Machine-learned estimates follow: all values approximate what the named method would give, and none is a calculation or measurement. Some random noise has been added.

Here the neutral-pair binding energy (positive when the pair is more stable than its separate neutral parts) for GeO2 (P3121) with N on the O sublattice sitting right next to vanadium occupying one Ge site is given by surrogate HSE06 as 3.57 eV.
The surrogate HSE06 pair stabilization energy (energy saved by combining two neutral defects into a neutral complex) for a pair of adjacent defects in SiGe comprising the Ni_Si substitutional defect and the Ga_Si substitutional defect is 0.20 eV.
The binding energy that surrogate HSE06 assigns to the Ta-on-Y substitution immediately neighbouring Si occupying one O site in bixbyite Y2O3 (remark: all defects neutral) is 3.2 eV.
The pair binding energy (neutral charge states, negative if unbound) that surrogate HSE06 assigns to an adsorbed Fe atom with the Cl adatom as its nearest neighbour in monolayer MoS2 is 3.57 eV.
For an interstitial Ta atom sitting between the Ca film and the Ge(001) surface (remark: an idealized interface), the segregation energy (best interface site versus semiconductor bulk, negative values favour pile-up) at the surrogate r2SCAN level of theory is -3.27 eV.
This section concerns the Zr interstitial in the first coordination shell of one Cr atom in an interstitial position in BAs (F-43m) (remark: all defects neutral), whose pair binding energy in surrogate HSE06 is about 1.4 eV.
Based on surrogate r2SCAN, the impurity-modified work of separation for the Cu(111)/MnP-type NiGe(111) interface with 7.4e14 atoms/cm² of Zr (remark: not checked against measurements) is estimated at about 2.3 J/m².
Question: For the first-neighbour pair formed by substitutional O on the Se site and substitutional F on the Se site in ZnSe (remark: all defects neutral), what is the pair binding energy in surrogate HSE06? Answer: about 0.65 eV.
If surrogate HSE06 is used for interstitial S bound to a complex of one vacancy and two Sb on adjoining lattice sites in Ge (remark: all defects neutral), the resulting interstitial-to-cluster binding energy is about 2.0 eV.
In the case of substitutional Ge on the Si site directly beside As at a site normally held by Si in SiO2, the binding energy (energy released when two neutral defects form a neutral pair) from surrogate HSE06 is 1.40 eV.
For the neutral-interstitial binding energy for germanium containing the Mo_i defect attached to a vacancy decorated with one Be on adjacent substitutional sites, the surrogate HSE06 value is 3.0 eV.
With exchange and correlation described by surrogate r2SCAN, the separation energy per unit area (after relaxation, impurity kept on the side that minimizes the energy) for a layer of In(101) on a substrate of Al-ended aluminium diboride-type AlB2(0001) with 0.14 ML of P sandwiched between them (remark: not checked against measurements) is 0.88 J/m².
Turning to Pt3Sn(111) bonded to O-ended delafossite-type PdCoO2(0001) with 6.7e14 F atoms per square centimetre in between (remark: not checked against measurements), the surrogate r2SCAN film-substrate work of separation (including relaxation, with the impurity remaining on the surface where it is more stable) amounts to 0.19 J/m2.
What does surrogate HSE06 give for the neutral-pair binding energy (positive when the pair is more stable than its separate neutral parts) of SiGe, ordered as zinc blende (the real alloy is random) with vanadium at an interstitial site sitting right next to one W atom in place of a host Ge atom? 2.1 eV.
